72.4HfO2–25.5SiO2–2Al2O3 glass (mol%) / ML-r2SCAN meta-GGA (remark: a learned potential made the glass) / static relative permittivity: 13.6
ZnGeAs2 [I-42d], (001) surface / ML-r2SCAN meta-GGA / DFT-r2SCAN adsorption energy of atomic oxygen: 0.39 eV
BaHf2O5 [C2/m], Mn atom occupying a Hf lattice site (Mn_Hf) / ML-HSE06 hybrid DFT (remark: further charges may be stable) / trap level E_t − E_v (0/−1): 1.37 eV
V4SiSe8 [F-43m] / ML-r2SCAN meta-GGA / compression modulus: 60 GPa
Cr3Se4(100) slab [I-43m] / ML-RPBE / DFT (RPBE) adsorption energy for S*: 0.11 eV
In0.1875Al0.125Ga0.6875As0.125P0.875/Al0.8125Ga0.1875As0.75Sb0.25 interface, pseudomorphic on InP(110) / ML-HSE06 + SOC (remark: this method failed a lab check) / valence band step from the second layer to the first layer: -0.12 eV
Ni2ZnO3(010) slab [C2/c] / ML-r²SCAN+rVV10 / ionization potential (IP): 4.87 eV
Ge48Si14Se38 glass / ML-r²SCAN+rVV10 (remark: a learned potential made the glass) / E-modulus: 44.8 GPa
Si0.77Al0.23O1.394N0.327 glass / ML-r²SCAN+rVV10 (remark: a learned potential made the glass) / energy of formation from the elements: -2.57 eV per atom
Ta [Im-3m], dilute V solute / ML-r2SCAN meta-GGA / solution energy relative to the elemental solute: 0.31 eV
AlAs0.125Sb0.875/In0.5Al0.5As0.5Sb0.5 interface, pseudomorphic on GaSb(001) / ML-HSE06 + SOC (remark: this method failed a lab check) / conduction band step from the first layer to the second layer: -0.48 eV
amorphous Si90Sr10 oxynitride with 26% N / ML-r2SCAN meta-GGA (remark: a learned potential made the glass) / estimated band gap including tail states: 3.56 eV
SmBi2S4I [P4/mmm] / ML-r2SCAN meta-GGA / low-frequency dielectric constant: 39.2
SrTl3 [Pm-3m] / ML-r2SCAN meta-GGA / bulk resistivity at room temperature: 22.0 uOhm cm
amorphous W62Co31Al7 / ML-r2SCAN meta-GGA (remark: a learned potential made the glass) / gravimetric density: 15.66 g/cm³
a-SiO2/a-HfO2 interface with ZrO_x interlayer / ML-r2SCAN meta-GGA (remark: a learned potential made the glass; this method failed a lab check; the HfO2 is largely crystalline) / threshold voltage shift: -0.091 V
Sr4Ho6Ni13B38 [Pmm2] / ML-r2SCAN meta-GGA / ΔE_f: -0.52 eV per atom
Rh4NiSn5 [P4/mmm] / ML-r2SCAN meta-GGA / ΔE_f: -0.35 eV per atom
Cs3KZrTe4 [Fddd], temp. 300 K / ML-r²SCAN+rVV10 / monoisotopic lattice thermal conductivity: 0.246 W/m·K
K3Y(PO4)2 [P-3m1], O vacancy (V_O) / ML-DD-RSH-CAM (remark: further charges may be stable) / trap level E_t − E_v (0/−1): 8.38 eV
Ba6TeO5 [C2/m], at 300 K / ML-r²SCAN+rVV10 / monoisotopic lattice thermal conductivity: 1.48 W/m·K
Sn2TiGeO8 [I-42m] / ML-HSE06 hybrid DFT / estimated E_gap: 3.75 eV
InAlSiS4 [P21] / ML-r²SCAN and r²SCAN+rVV10 / ε_∞: 5.43
amorphous Al0.9In0.1O1.5 on a 4H-SiC substrate / ML-r²SCAN with hybrid band edges (remark: a learned potential made the glass; this method failed a lab check) / electron injection barrier: 0.00 eV
Tl2HfO3(112) slab [Cmcm], from the bulk band edges / ML-HSE06 hybrid DFT / ionization potential (IP): 5.46 eV
tetragonal HgI2(001) on a trigonal Si3N4(10-10) substrate / ML-r²SCAN+rVV10 with HSE06 band edges / valence band step from the substrate to the film: 0.30 eV
PbRe on amorphous SiO2 / ML-r2SCAN meta-GGA (remark: a learned potential made the glass; this method failed a lab check) / eWF: 3.92 eV
LaScSe2(0001) slab [R-3m] / an ML model of the study of adsorption in HSE06+D4 (starting from r²SCAN's structures) / E_ads(H) from HSE06+D4: -1.01 eV
SrIrAl4 [Pmma] / ML-r2SCAN meta-GGA / ΔE_f: -0.61 eV per atom
In0.9375Ga0.0625As/Al0.8125Ga0.1875As0.125Sb0.875 interface, pseudomorphic on GaSb(001) / ML-HSE06 + SOC (remark: this method failed a lab check) / valence band step from the second layer to the first layer: -0.18 eV
InP/In0.375Ga0.625As on GaAs(001) / ML-HSE06 + SOC (remark: this method failed a lab check) / conduction band step from the first layer to the second layer: -0.18 eV
glassy Mo82Ta10Si8 / ML-r2SCAN meta-GGA (remark: a learned potential made the glass; the modulus is about 15% above a fully relaxed glass's) / E-modulus: 176 GPa